Crystal; Symmetry; Method; Remark; Predicted band-gap energy [eV]
CaY2Hf2WN6; C222_1; ML-HSE06 hybrid DFT; -; 0.23
MgScTiS4; Imma; ML-HSE06 hybrid DFT; -; 1.62
CeHf2N4; Pnma; ML-HSE06 hybrid DFT; -; 1.19
Tl2ThF6; P-62m; ML-HSE06 hybrid DFT; -; 4.96
BaCaCuF6; P-31c; ML-HSE06 hybrid DFT; -; 4.36
ScHf2NbO8; Immm; ML-PBE0; -; 5.06
V4As4S15O5; P-1; ML-HSE06 hybrid DFT; -; 2.06
Pr2Zr2O7 pyrochlore; -; ML-HSE06 hybrid DFT; 4f levels left out; 5.25